Estimates only: a machine-learned model predicted what each named method would give, and no value below is a calculation or measurement. Some random noise has been added.

For the Fe_i defect and Ga occupying one In site side by side in In2O3, the binding energy (neutral pair relative to its separate neutral parts, positive if bound) at the ML-HSE06 level of theory is 1.0 eV.
What does ML-r2SCAN+rVV10 give for the work of separation of the In(101)/N-ended ε-Fe2N-type Ta2N(-12-11) interface with an amount of H equivalent to 1/4 ML (remark: this method has passed no lab check, and failed one on pairs that react)? 1.5 J/m2.
This section concerns the defect in germanium made by adding interstitial Ru to a monovacancy with two S substituted in its first shell (remark: all defects neutral), whose interstitial trapping energy in ML-HSE06 is about 3.0 eV.
For an overlayer of CuPd(110) on WO3(010) (monoclinic tungsten trioxide structure) with an amount of N equivalent to 0.44 ML at the buried interface (remark: this method failed a lab check: a work of adhesion's change between two substrates), ML-r2SCAN+rVV10 gives the film-substrate work of separation (including relaxation, with the impurity remaining on the surface where it is more stable) as 0.6 J/m2.
Applied to a vacancy with three Se on neighbouring lattice sites in Si with one Al atom in an interstitial position attached (remark: all defects neutral), ML-HSE06 gives the interstitial trapping energy as 2.72 eV.
In ML-HSE06, the neutral binding energy (referenced to the two isolated neutral defects, positive if pairing is favoured) associated with a pair of adjacent defects in rutile GeO2 comprising As at a site normally held by O and Ta at a site normally held by Ge is 0.9 eV.
The ML-r2SCAN+rVV10 relaxed separation work for the Pb(111)/CrB-type NbB(010) interface with 7.2 F atoms per square nanometre (remark: this method has passed no lab check, and failed one on pairs that react) is 0.9 J/m².
Here the bulk-to-interface segregation energy for substitutional Bi on the Si site at the Si(001) face beneath a layer of Ni3Sn4 (relaxed from COD 2106093) (remark: an idealized interface) is given by ML-r2SCAN as -1.3 eV.
Turning to Au(001) deposited over 5.6 atoms/nm² of O on Fe2P-type Pd2Si(11-21) (remark: not checked against measurements), the ML-r2SCAN relaxed separation work (lower of the values for leaving the impurity on the film or on the substrate) amounts to 0.88 J/m2.
Checked the ML-HSE06 pair stabilization energy (energy saved by combining two neutral defects into a neutral complex) for one Nb atom in an interstitial position in the first coordination shell of Sc substituting for Sn in SnO and got 0.33 eV.
Going by ML-r2SCAN+rVV10, the relaxed film-substrate work of separation for an interface holding 1.3e15 atoms/cm² of F between Tl(0001) and TaC(001) (rock salt structure) (remark: this method has passed no lab check, and failed one on pairs that react) should be 1.7 J/m2.
The complex binding energy (sum of the two neutral formation energies minus that of the neutral pair) that ML-HSE06 assigns to the nearest-neighbour pair of the Pd-on-Ti substitution and a single Ti vacancy in tetragonal SrTiO3 is 0.7 eV.
This section concerns a single O interstitial adjacent to an extra Cr atom between lattice sites in rutile SnO2, whose binding energy (cost of moving the two defects far apart, all species neutral) in ML-HSE06 is 3.00 eV.
ML-HSE06 binding energy (drop in energy from two distant neutral defects to one neutral pair) for a single Mg atom replacing Si with a single Zr interstitial as its nearest neighbour in Si (Fd-3m): about 2.0 eV.
The ML-HSE06 functional places the defect-pair binding energy for one Ru atom in place of a host Si atom and a single vacancy on neighbouring sites in silicon (remark: all defects neutral) at about 2.4 eV.
If ML-r2SCAN is used for an interface holding 0.19 ML of F between NiAl(110) and HfN(001) (rock salt structure) (remark: not checked against measurements), the resulting relaxed work of separation is 0.7 J/m2.
In ML-r2SCAN, the relaxed work of separation associated with the In(101)/TiSi-ended Mn5Si3-type Ti5Si3(0001) interface with F at an areal density of 9.1 nm^-2 (remark: not checked against measurements) is about 0.62 J/m2.
With exchange and correlation described by ML-r2SCAN+rVV10, the relaxed work of separation (impurity left on the energetically preferred surface) for the interface between Cr(110) and matlockite-type LaOBr(001) containing a sheet density of 4.9e14 H atoms per cm² (remark: this method failed a lab check: a work of adhesion's change between two substrates) is 0.3 J/m2.
